Surrogate-model predictions

formula, method, remark, W_sep [J/m²]
P3121 GaPO4(0001) on P-3m1 SrMg2N2(0001), estimated r2SCAN+rVV10, -, 2.53
Co(0001) on Pd-ended PdCoO2(0001) (delafossite structure), estimated r2SCAN+rVV10, "this method has passed no lab check, and failed one on pairs that react", 4.91
interface between Pt3Sn (111) and tungsten carbide-structured TaN (10−10), estimated r2SCAN+rVV10, "this method has passed no lab check, and failed one on pairs that react", 1.57
P-3m1 Nd2O2S(0001) on 4H SiC(10-10), estimated r2SCAN+rVV10, -, 1.94
LaCd (111) on a Rh (100) substrate, estimated r2SCAN+rVV10, -, 3.77
PaN (100) on a Gd2Ti2O7 (110) substrate, estimated r2SCAN+rVV10, this method failed a lab check: work of separation, 2.07
NbAu2 (10-10) on a TiSi (001) substrate, estimated r2SCAN+rVV10, -, 3.68
W2C (111) on a GdTaO4 (11-1) substrate, estimated r2SCAN+rVV10, this method failed a lab check: work of separation, 2.33